| Formula | Symmetry | Theory | E<sub>surf</sub> [J/m²] |
|---|---|---|---|
| Sn<sub>3</sub>MgSr<sub>2</sub>Te<sub>6</sub> (01-14) surface | P-3m1, trigonal | ML-r2SCAN+rVV10 | 0.38 |